Q: What does ML-r²SCAN give for Rb3AsO3Mo [P21/m]?
A: The electron effective mass is 3.0 m_e.

Q: What does ML-r2SCAN+U give for BaVO(PO4) [C2/c]?
A: The electron effective mass is 2.29 m_e.

Q: What does ML-r²SCAN give for YGa2N3 [Cmc21]?
A: The electron effective mass is 0.30 m_e.

Q: What does ML-r²SCAN give for Ac(CO2)Br [P21/m]?
A: The electron effective mass is 2.73 m_e.

Task: estimate the ML-r²SCAN result for Li2Ta2TeS3 [P3m1].
Answer: electron effective mass 0.57 m_e

Q: What does ML-r²SCAN give for Fr4Pb3F10 [I4/mmm]?
A: The electron effective mass is 0.58 m_e.

Task: estimate the ML-HSE06 with spin-orbit coupling where it matters, over all directions result for CsH3As4O12 [P1].
Answer: electron effective mass 0.54 m_e

Task: estimate the ML-r2SCAN+rVV10 result for Ag2Mn(SeO3)2 [C2/m].
Answer: electron effective mass 0.74 m_e